| Compound | Space group | Case | Method | Remark | Result |
|---|---|---|---|---|---|
| monoclinic ScTaO4(110)/orthorhombic GeSe(001) junction | - | - | ML-r2SCAN+rVV10 with HSE06 band edges | - | valence band offset (ScTaO4 relative to GeSe) -3.45 eV |
| PbTiO3/BaSnO3 on LaScO3(001) | - | - | an ML model of a dielectric-dependent hybrid with spin–orbit coupling | this method failed a lab check | valence band offset (PbTiO3 relative to BaSnO3) 1.63 eV |
| Cu | Fm-3m | dilute Pt solute | ML-r2SCAN meta-GGA | - | E_sol relative to the pure solute element -0.59 eV |
| tetragonal SnWBiO6 | P4_2nm | - | ML-r2SCAN+U | without LO-TO splitting | maximum zone-center phonon frequency (no LO-TO splitting) 786 cm⁻¹ |
| (116)-oriented tetragonal RhNiCaP2 surface | I4/mmm | - | ML-r2SCAN meta-GGA | - | work function 3.86 eV |
| rhombohedral MnPd2 | R-3 | - | ML-r2SCAN meta-GGA | - | estimated bandgap 0.00 eV |
| (201)-oriented cubic Sb6CSi surface | Pm-3 | - | ML-DFT (PBEsol) | - | work function 4.38 eV |
| rock-salt NiO(100) covered by CsCl-type HoHg(111) | - | - | ML-r2SCAN+rVV10 | this method failed a lab check | work of separation per unit area 2.61 J/m^2 |
| monoclinic Rh4Pd3Ga2 | C2/m | - | ML-r2SCAN meta-GGA | - | estimated bandgap 0.00 eV |
| Ge–Te–Se glass (39 at.% Ge, 33 at.% Te and 28 at.% Se) | - | - | ML-r2SCAN meta-GGA | a learned potential made the glass | static dielectric constant 19.1 |
| monoclinic Pt3Y14La7Se30 | Pm | - | ML-r2SCAN+rVV10 | - | shear modulus G 30.2 GPa |
| Ni2In9 | P6/mmm | - | ML-r2SCAN meta-GGA | - | ρ(300 K) 20.2 uOhm cm |
| Ba2BeSb2 | Ibam | Sb migration by the interstitial mechanism, path: the easiest | ML-HSE06 on a learned potential's paths | - | migration energy ΔEm 0.51 eV |
| orthorhombic TmAsO3 | Pnma | point defect V_{O}[0], O-rich | ML-r2SCAN meta-GGA | - | defect formation enthalpy ΔHf 4.37 eV |
| tetragonal GdSbO4 | I4_1/a | - | ML-r2SCAN and HSE06 | - | static k value 14.6 |
| monoclinic Hf2ON2 | P2/c | - | ML-HSE06 hybrid DFT | - | estimated bandgap 3.13 eV |
| tetragonal Bi24V2O41 | I4/mmm | - | ML-r2SCAN meta-GGA | - | ε∞ 5.99 |
| α-BiNbO4(010)/trigonal GeO2(10-10) junction | - | - | ML-r2SCAN+rVV10 with HSE06 band edges | - | valence band offset (BiNbO4 relative to GeO2) 1.36 eV |
| (102)-oriented tetragonal TiHfCa2N4 surface | P4/nmm | - | ML-r2SCAN meta-GGA | - | ionization potential (IP) 3.50 eV |
| amorphous Al56Zr34Si10 oxynitride with 40% N | - | - | ML-r2SCAN+rVV10 | a learned potential made the glass | mass per unit volume 4.08 g/cm3 |
| Ti3Ga/Si(100) Schottky junction | - | - | ML-r2SCAN meta-GGA | - | interfacial energy 0.11 J/m^2 |
| tetragonal CaNi6Co | P4/nmm | - | ML-r2SCAN meta-GGA | - | estimated bandgap 0.00 eV |
| ZnGeB | P2/m | - | ML-r2SCAN meta-GGA | - | heat of formation 0.15 eV atom⁻¹ |
| rhombohedral GaCdAgTe3 | R3 | - | ML-r2SCAN meta-GGA | - | effective hole mass 0.53 m0 |